Machine-learning estimates, not calculations

Within surrogate r²SCAN+rVV10, the Ru (101̄1)/Cu₂HgSiSe₄ (010) interface (remark: this method failed a lab check: work of separation) is found to have a work of separation (WoS) of 2.14 J/m2.